Within ML-DFT-r2SCAN, the Zr2Cu–AlP (001) interface is found to have an interface energy of -0.42 J m-2.
the ZrC–Si (001) interface, with segregated Y was studied in ML-DFT-r2SCAN, where its interface energy equals 0.65 J m-2.
Within ML-DFT-r2SCAN, the YSb–Si (111) interface, with segregated As is found to have an interface energy of 0.47 J m-2.
Within ML-DFT-r2SCAN, Pt3In on GaAs(001) is found to have an interface energy of 0.29 J m-2.
Within ML-DFT-r2SCAN, the Ni5Ga3–Ge (001) interface is found to have an interface energy of 0.87 J m-2.
Within ML-DFT-r2SCAN, the Ti2N–AlN (0001) interface is found to have an interface energy of 1.45 J m-2.
PdSb on c-BN(001) was studied in ML-DFT-r2SCAN, where its interface energy equals 4.96 J m-2.
Within ML-DFT-r2SCAN, the TiSi–AlN (000-1) interface is found to have an interface energy of 2.26 J m-2.
Ta3B4 on GaN(0001) was studied in ML-DFT-r2SCAN, where its interface energy equals 1.20 J m-2.
Within ML-DFT-r2SCAN, the YRh2–AlGaN2 (0001) interface is found to have an interface energy of 0.93 J m-2.
the AuPb3–GaSb (110) interface was studied in ML-DFT-r2SCAN, where its interface energy equals 0.46 J m-2.
Nb3Sn on GaP(001) was studied in ML-DFT-r2SCAN, where its interface energy equals 0.29 J m-2.
the Cr3Si–4H-SiC (000-1) interface was studied in ML-DFT-r2SCAN, where its interface energy equals 2.74 J m-2.
the ScPd–CdSe (000-1) interface was studied in ML-DFT-r2SCAN, where its interface energy equals -0.65 J m-2.
the Zr–CdSe (10-10) interface was studied in ML-DFT-r2SCAN, where its interface energy equals -0.98 J m-2.
the Ta2B–InAs (001) interface was studied in ML-DFT-r2SCAN, where its interface energy equals 1.15 J m-2.
Within ML-DFT-r2SCAN, the Sc5Si3–Ga2AsSb (001) interface is found to have an interface energy of -0.31 J m-2.
the IrSi–AlGaN2 (000-1) interface was studied in ML-DFT-r2SCAN, where its interface energy equals 1.66 J m-2.
Within ML-DFT-r2SCAN, the HfSn–GaSb (110) interface is found to have an interface energy of 0.46 J m-2.
Within ML-DFT-r2SCAN, Ti3SiC2 on BAs(001) is found to have an interface energy of -0.50 J m-2.
the Pd2Ga–H-terminated diamond (001) interface was studied in ML-DFT-r2SCAN, where its interface energy equals 1.44 J m-2.
Within ML-DFT-r2SCAN, the Nb3Ir–InAlP2 (001) interface is found to have an interface energy of 0.45 J m-2.
Within ML-DFT-r2SCAN, the YCu2–β-Ga2O3 (-201) interface is found to have an interface energy of -3.96 J m-2.
Within ML-DFT-r2SCAN, the Ni2B–c-BN (110) interface is found to have an interface energy of 4.06 J m-2.